# Learned estimates of DFT results for possibly hypothetical materials

Crystal  Space group  Case  Functional  Remark  Acceptor ionization energy (0/-) [eV]
BaS$_3$ (barium trisulfide)  #113  point defect F$_\text{S}$  ML-DD-RSH-CAM  further charges may be stable  1.03
HfS2  R-3m  Fe on Hf's site  ML-r²SCAN+rVV10 with HSE06 band edges  further charges may be stable  0.60
ZnGeN$_2$ (zinc germanium nitride)  #122  point defect Ge$_\text{i}$  ML-r²SCAN with HSE06 band edges  further charges may be stable  2.93
LiO$_5$SiU  #15  point defect V$_\text{O}$  ML-r²SCAN with HSE06 band edges  further charges may be stable  3.45
Ta$_2$O$_5$ (tantalum pentoxide)  #15  point defect Cr$_\text{Ta}$  ML-r²SCAN with HSE06 band edges  further charges may be stable  2.03
Ag$_2$Al$_2$S$_3$Se  #5  point defect Ti$_\text{Al}$  ML-r²SCAN with HSE06 band edges  further charges may be stable  2.79
Rh$_2$Se$_4$Zn  #227  point defect H$_\text{i}$  ML-DFT-HSE06  further charges may be stable  1.08
AlInK$_2$Te$_4$  #82  point defect V$_\text{K}$  ML-DFT-HSE06  further charges may be stable  0.25